Machine-learning estimates, not calculations

{"formula": "Fm-3m Co2MnGe(110)/Pm-3m Ti3InN(111) interface", "xc": "ML-predicted r2SCAN+rVV10", "work of separation [J/m²]": 4.1}
{"formula": "P6/mmm NbAu2(11-20)/Pnma CoB(210) interface", "xc": "ML-predicted r2SCAN+rVV10", "work of separation [J/m²]": 3.7}
{"formula": "F-43m ZnTe(111)A/P63/mmc BaAgP(0001) interface", "xc": "ML-predicted r2SCAN+rVV10", "work of separation [J/m²]": 0.5}
{"formula": "Pm-3m HfRu(111)/I4/mmm Y2BiO2(101) interface", "xc": "ML-predicted r2SCAN+rVV10", "work of separation [J/m²]": 2.3}
{"formula": "P42/nmc HfO2(100)/I4/mmm BaO2(001) interface", "xc": "ML-predicted r2SCAN+rVV10", "work of separation [J/m²]": 0.8}
{"formula": "Pm-3m ScPt(111) on Immm CsO(011)", "xc": "ML-predicted r2SCAN+rVV10", "remark": "this method failed a lab check: work of separation", "work of separation [J/m²]": 0.6}
{"formula": "Pm-3m MgAu(100)/R-3c InF3(10-11) interface", "xc": "ML-predicted r2SCAN+rVV10", "remark": "this method failed a lab check: work of separation", "work of separation [J/m²]": 2.4}
{"formula": "P63/mcm Sc5Si3(0001)/P-3m1 SiTe2(0001) interface", "xc": "ML-predicted r2SCAN+rVV10", "work of separation [J/m²]": 2.7}